Cl₁₂K₂Na₃RbSc₂ (No. 13) by ML-r²SCAN+U → ΔHf -2.29 eV per atom